Estimates from a network trained on simulations for possibly hypothetical materials (not simulated directly).

When $\mathrm{In_{i}}$ diffusion in cubic indium phosphide [F$\bar{4}$3m] (ion charge: 3, path: the easiest) is calculated with ML-HSE06 on a learned potential's paths, the diffusion energy barrier is 0.91 eV. We ran ML-HSE06 on a learned potential's paths on Al migration by the vacancy mechanism in Al4As3P [P-43m] (charge: 3, path: the easiest) and found that its diffusion energy barrier is 1.83 eV. We ran ML-r2SCAN+rVV10 on amorphous Ba46Ti28Nb26 oxide (remark: a learned potential made the glass) and found that its material density is 4.78 g/cm³. When orthorhombic SrTiIn$_{4}$ [Cmcm] is calculated with ML-r²SCAN (remark: without LO-TO splitting), the ω$_{max}$(Γ) is 217 1/cm. We ran ML-r2SCAN+rVV10 with HSE06 band edges on the $\mathrm{Hf_{Al}}$ defect in tetragonal CuHg$_{2}$AlSe$_{4}$ [I$\bar{4}$] (under the most favorable growth conditions for the defect) (remark: further charges may be stable) and found that its formation energy ΔE$_{f}$ with the Fermi level at the center of the bandgap is 0.54 eV. We ran ML-HSE06 with spin–orbit coupling on the interface of In$_{0.625}$Al$_{0.375}$As with GaAs$_{0.4375}$Sb$_{0.5625}$ on InP(001) (remark: this method failed a lab check) and found that its valence-band offset (In$_{0.625}$Al$_{0.375}$As minus GaAs$_{0.4375}$Sb$_{0.5625}$) is -0.62 eV. When orthorhombic HoAl$_{5}$ [Cmmm] is calculated with ML-r²SCAN (remark: 4f levels left out), the estimated band gap is 0.00 eV. When the interface of Al$_{0.25}$Ga$_{0.75}$Sb with In$_{0.8125}$Al$_{0.1875}$As$_{0.625}$Sb$_{0.375}$ on InAs(001) is calculated with ML-HSE06 with spin–orbit coupling (remark: this method failed a lab check), the conduction-band offset (In$_{0.8125}$Al$_{0.1875}$As$_{0.625}$Sb$_{0.375}$ minus Al$_{0.25}$Ga$_{0.75}$Sb) is -0.74 eV. We ran an ML model of the study of adsorption in HSE06+D4 (starting from r2SCAN's structures) on the (01$\bar{1}$2) face of rhombohedral TiV(NiO$_{3}$)$_{2}$ [R$\bar{3}$] and found that its HSE06-D4 adsorption energy of CO is -0.78 eV. We ran ML-r2SCAN on a learned potential's paths on Be diffusion via vacancies in cubic beryllium selenide [F$\bar{4}$3m] (ion charge: 2, path: the easiest) and found that its diffusion energy barrier is 1.67 eV. When the (0001) face of hexagonal CaFr$_{5}$Al$_{3}$ [P6$_{3}$/mcm] is calculated with ML-r²SCAN, the vacuum work function is 1.91 eV. When HfRe2C2 [P-4m2] is calculated with ML-r²SCAN, the E$_{form}$ is -0.22 eV per atom. When the neutral $\mathrm{V_{Te}}$ defect in orthorhombic BaZrTe$_{3}$ [Pnma] (tellurium chemical potential at its upper limit) is calculated with ML-r²SCAN, the formation energy is 2.32 eV. We ran ML-r²SCAN on amorphous Te59Nb23Zr18 oxide (remark: a learned potential made the glass) and found that its static dielectric constant is 21.8. When monoclinic Bi$_{3}$CrSe$_{6}$ [P2$_{1}$/m] is calculated with ML-HSE06, the estimated band gap is 0.85 eV. When Te$_{0.6}$As$_{0.17}$Ge$_{0.12}$Al$_{0.11}$ glass is calculated with an ML model of a learned potential, the mass density ρ$_{m}$ is 5.10 g/cm³. When C12H9AuCl3Br3 [P-1] is calculated with ML-HSE06, the estimated band gap is 2.08 eV. We ran ML-r²SCAN on La$_{0.46}$Nb$_{0.3}$Se$_{0.14}$Ga$_{0.1}$ glass (remark: a learned potential made the glass) and found that its static dielectric constant is 20.6. When the a-SiO$_{2}$/a-HfO$_{2}$ interface with Al–Li oxide interlayer (cation ratio 50:50, total cation dose 3.6×10¹⁴ cm⁻²) is calculated with ML-r²SCAN (remark: a learned potential made the glass; this method failed a lab check; the HfO2 is largely crystalline), the gate threshold voltage shift is -0.511 V. When monoclinic Sc$_{17}$In$_{3}$Bi$_{2}$Ir$_{8}$ [C2/m] is calculated with ML-r²SCAN, the plasma energy ħω_p is 1.68 eV. We ran ML-r²SCAN on hexagonal AlSbO$_{3}$ [P6$_{3}$22] (temperature: 300) and found that its average lattice thermal conductivity κ$_{L}$ at 300 K without isotope scattering (Boltzmann transport equation, r2SCAN) is 20.7 W/(m·K). We ran ML-r²SCAN on hexagonal Nb$_{5}$AlSb$_{3}$ [P6$_{3}$/mcm] and found that its plasma energy ħω_p is 2.73 eV. We ran ML-r²SCAN on orthorhombic SrTm$_{2}$O$_{4}$ [Pnma] and found that its electron effective mass m* is 0.70 m0. We ran ML-PBEsol on hexagonal NdTi$_{3}$GaSiN$_{2}$ [P6$_{3}$/mmc] and found that its bulk modulus B is 153 GPa.